BO6PbRu (space group P-31c, no. 163) was studied in ML-HSE06, where its predicted energy gap equals 1.35 eV. Within ML-HSE06, CuSc2Tc (space group Fm-3m, no. 225) is found to have a predicted energy gap of 0.00 eV. CaO2Pb (space group P21/m, no. 11) was studied in ML-HSE06, where its predicted energy gap equals 2.73 eV. MoN2Sr (space group P21/m, no. 11) was studied in ML-HSE06, where its predicted energy gap equals 0.00 eV.